Surrogate-model predictions (not simulated directly):

## La2Mg3N4 (No. 139), (001) surface
an ML model of the study of adsorption in HSE06 (starting from r²SCAN's structures) results
adsorption energy of H by HSE06: -0.4 eV

## cubic Cu(110) contact to orthorhombic YF3(111)
ML-r²SCAN+rVV10 with HSE06 band edges results
remark: this method failed a lab check
electron barrier: 3.7 eV

## monoclinic Ta2O5(100)/tetragonal BaSe3(100) heterojunction
ML-r²SCAN+rVV10 with HSE06 band edges results
valence offset (film less substrate): -2.8 eV

## Na2Nb4O11 (No. 9), (110) surface, from the bulk band edges
ML-HSE06 results
ionization potential: 8.0 eV

## 32.3La2O3–46.2HfO2–21.5Sc2O3 glass (mol%)
ML-r²SCAN+rVV10 results
remark: a learned potential made the glass
density: 6.6 g/cm³

## CNNbZr (No. 160), (0001) surface
ML-PBEsol results
work function: 4.7 eV

## BaTa2 (No. 12), (001) surface
ML-r2SCAN results
work function: 2.5 eV

## RhTe2–1L-WSSe (Se side down) interface
ML-r²SCAN+rVV10 results
unrelaxed work of separation: 0.3 J/m²

## Sn(WO4)2 (C2/c)
ML-r²SCAN+rVV10 results
mean lattice thermal conductivity with one isotope of each element at 300 K by the Boltzmann equation in r2SCAN: 7 W/(m K)

## B4F4H16P4 (No. 8)
ML-r²SCAN+rVV10 results
hole mass: 2.8 m_e

## Ge3N5Ti (No. 123)
ML-PBEsol results
resistivity at 300 K: 32 μΩ cm

## amorphous In23S77
ML-r²SCAN+rVV10 results
remark: a learned potential made the glass
Young's modulus: 24 GPa

## InNTi2 MAX phase, V_{N}⁰ defect, N-rich chemical potentials
ML-r2SCAN results
defect formation energy: 4.7 eV

## junction between AlAs0.125Sb0.875 and In0.1875Al0.8125As0.5Sb0.5, (110) orientation, at the in-plane lattice constant of GaSb
ML-HSE06+SOC results
remark: this method failed a lab check
hole barrier from the first layer into the second: 0.1 eV

## BiK3O6Y2 (No. 12)
ML-r2SCAN results
energy of formation: -2.5 eV per atom

## Ga2Rb2Se3 (No. 12)
ML-r2SCAN results
electronic permittivity: 5.1

## orthorhombic ZnGeN2(010)/cubic BeTe(110) heterojunction
ML-r²SCAN+rVV10 with HSE06 band edges results
valence offset (film less substrate): -1.6 eV

## Cr12LaO48Rh7 (No. 146)
ML-r²SCAN+U results
shear modulus: 29 GPa

## crystalline NbYN2 gate electrode on amorphous HfO2, with 2 interfacial O atoms per nm²
ML-r2SCAN results
remark: a learned potential made the glass
unrelaxed work of separation: 3.9 J/m²

## cubic SrO(100)/tetragonal Ba2PbO4(110) heterojunction, fit 2
ML-r²SCAN+rVV10 with HSE06 band edges results
valence offset (film less substrate): 0.7 eV

## cubic PdCu3(100) contact to hexagonal CdSe(10-10)
ML-r²SCAN+rVV10 with HSE06 band edges results
remark: this method failed a lab check
electron barrier: 0.1 eV

## Cl6MoNd6O9 (No. 7)
ML-r²SCAN+D4 results
bulk modulus: 83 GPa

## BaCCrF2O3 (No. 176), for T = 300 K
ML-r²SCAN+U results
isotopically pure lattice thermal conductivity: 1.5 W/(m K)

## Sr5Ge3 (I4/mcm), (112) surface
ML-r2SCAN results
surface energy: 0.6 J/m²

## Lu5Sn3 (P63/mcm), (10-12) surface
ML-r2SCAN results
surface energy: 1.2 J/m²

## Zr6TeS17 (Pm), O on S's site, in the growth that favours it most
ML-r²SCAN with HSE06 band edges results
remark: further charges may be stable
formation energy with Fermi level in mid gap: 1.0 eV

## Ag7Mg9Si2Sr9 (No. 5)
ML-r2SCAN results
energy of formation: -0.2 eV per atom

## CaRuY2 (No. 123)
ML-r2SCAN results
shear modulus: 23 GPa

## amorphous Hf41La30B29 oxide
ML-r²SCAN+rVV10 results
remark: a learned potential made the glass
density: 6.7 g/cm³

## amorphous Si35Ge4P61
ML-r2SCAN results
remark: a learned potential made the glass
static dielectric constant: 11

## In2S5Zn2 (No. 160)
ML-r²SCAN+rVV10 results
mean electron mass: 0.17 electron masses

## As47Sb8Si45 glass
ML-HSE06 results
remark: a learned potential made the glass
predicted gap without tail states: 1.8 eV